Surrogate-model predictions for possibly hypothetical materials

Q: What does ML-r²SCAN+rVV10 with HSE06 band edges give for ML GaTe in contact with Sb(01-12) (remark: this method failed a lab check)?
A: The Schottky barrier to the conduction band is 0.65 eV.

Q: What does ML-r2SCAN give for Hf6O (P-31c, No. 163)?
A: The E_form is -0.85 eV per atom.